SrPt5Si (space group P4/mmm) was studied in ML-r²SCAN, where its bulk resistivity at room temperature equals 17 uOhm cm.

Within ML-r²SCAN, CaPb2MoO6 (space group #14) is found to have a hole eff. mass of 1.7 mₑ.

SiO2(001) (P4_12_12) grown on BAsO4(100) was studied in ML-r2SCAN+rVV10 (remark: this method failed a lab check), where its work per unit area to separate the interface into two free surfaces equals 2.2 J/m².

Within ML-r²SCAN, Pd2W6N9 (space group P-62m) is found to have an elastic shear modulus of 133 GPa.

Within ML-r²SCAN, a-Nb0.43Ge0.3Si0.27O2.21 (remark: a learned potential made the glass) is found to have a static dielectric constant of 9.

Within ML-r²SCAN, Ti and Zr on each other's sites in Zr2Ti3Ga4 (space group #167) (charge: 0) is found to have a close anti-site pair energy of 0.4 eV.

monolayer α-In2Se3 (octahedral In down) contacted by Sb(0001) was studied in ML-r2SCAN+rVV10 with HSE06 band edges (remark: this method failed a lab check), where its electron Schottky barrier equals -0.4 eV.

Within ML-r2SCAN+rVV10, CdZn3Se4 (space group I-42m) is found to have an elastic shear modulus of 25 GPa.